# A fitted model's guesses for materials that may not exist (not first-principles results)

Calculations on Tb7LuSn8O28 (space group No. 227) with ML-r2SCAN yield a static dielectric constant κ of 18.5.

Calculations on boron aluminum oxide glass (Al/(B+Al) = 0.32) with ML-r2SCAN (remark: a learned potential made the glass) yield a low-frequency dielectric constant of 4.65.

Calculations on K3AgSn2O6 (space group No. 4) with ML-r2SCAN+rVV10 yield an isotopically pure average lattice thermal conductivity at 300 K (r2SCAN, BTE) of 0.90 W m⁻¹ K⁻¹.

With ML-HSE06 with spin–orbit coupling, we obtain for the SiGe (Ge fraction 0.375)–SiGe (Ge fraction 0.6875) heterointerface (substrate: Si0.34375Ge0.65625(001)) (remark: this method failed a lab check) a ΔEc (Si0.3125Ge0.6875 relative to Si0.625Ge0.375) of 0.31 eV.